Machine-learning estimates, not calculations

{"compound": "zinc-blende ZnS", "space_group": "F-43m", "system": "single Se atom replacing S paired with an extra Na atom between lattice sites at nearest-neighbour distance", "method": "ML-predicted HSE06", "binding energy when E_F lies at the conduction band's bottom [eV]": 0.07}
{"compound": "HfZrO4", "space_group": "Pc", "system": "Ti on the Hf sublattice adjacent to B at a site normally held by Hf, an ordered alloy", "method": "ML-HSE06", "remark": "shallow levels aren't counted", "-1/-2 charge-state transition energy above the VBM [eV]": 3.95}
{"compound": "ZnTe", "space_group": "F-43m", "system": "Cu occupying one Zn site and the C_Te substitutional defect on neighbouring sites", "method": "estimated HSE06", "binding energy (positive if they attract) (C_Te(-2) + Cu_Zn(0) → C_Te–Cu_Zn(-2)) [eV]": 0.05}
{"compound": "monoclinic HfO2", "system": "Hf monovacancy in the first coordination shell of an extra Cu atom between lattice sites", "method": "estimated HSE06", "pair binding energy (v_Hf(0) + Cu_i(+2) → v_Hf–Cu_i(+2)) [eV]": 1.86}
{"compound": "CoSi2", "space_group": "Fm-3m", "system": "Ni hopping via vacancies, fluorite-type, on Si's site, paired with a vacancy of Si", "method": "ML-estimated r2SCAN", "energy barrier for diffusion (excluding formation) [eV]": 1.72}
{"compound": "wurtzite GaN", "system": "Co in interstitial configuration in charge state +3", "method": "ML-estimated r2SCAN", "migration enthalpy [eV]": 2.2}
{"compound": "bixbyite In2O3", "system": "Cu_In-Sn_In pair", "method": "ML-HSE06", "binding energy of the pair in charge state -1 [eV]": 0.76}
{"compound": "zinc-blende GaAs", "system": "nearest-neighbour configuration of the Na interstitial and Fe on the Ga sublattice", "method": "ML-HSE06", "binding energy (Fermi level at mid-gap) [eV]": 0.49}
{"compound": "zinc-blende SiGe", "system": "interstitial Cu with a single Li interstitial as its nearest neighbour, an ordered alloy", "method": "ML-predicted HSE06", "binding energy (positive if they attract) (Cu_i(+1) + Li_i(+1) → Cu_i–Li_i(+2)) [eV]": -0.1}
{"compound": "α-Al2O3", "space_group": "R-3c", "system": "complex of carbon on the oxygen site and a sodium interstitial", "method": "ML-estimated HSE06", "remark": "shallow levels aren't counted", "+7/+5 ionization level above the VBM [eV]": 0.66}
{"compound": "β-gallium oxide", "system": "vanadium hopping between interstitial positions, q = +2", "method": "ML-r2SCAN meta-GGA", "migration barrier [eV]": 0.91}
{"compound": "WS2", "space_group": "P63/mmc", "system": "migration of interstitial F, bulk 2H, charge +1", "method": "ML-r2SCAN", "migration barrier [eV]": 1.26}
{"compound": "bixbyite Y2O3", "system": "S in interstitial configuration in charge state +2", "method": "surrogate r2SCAN", "migration barrier [eV]": 1.55}
{"compound": "h-BN", "space_group": "P63/mmc", "system": "nearest-neighbor pair of La in place of one B atom and a Cu_B substitution", "method": "estimated HSE06", "reaction energy gain for Cu_B(-1) + La_B(0) → Cu_B–La_B(-1) [eV]": 1.13}
{"compound": "La2O3", "space_group": "P-3m1", "system": "Cl atom at an interstitial site in charge state +3, hexagonal", "method": "surrogate HSE06", "kinetic barrier to long-range diffusion [eV]": 1.71}
{"compound": "wurtzite ZnO", "system": "extra, interstitial manganese atom beside silicon in place of one zinc atom", "method": "ML-predicted HSE06", "remark": "shallow levels aren't counted", "location of ε(+3/+2) above the valence band edge [eV]": 1.02}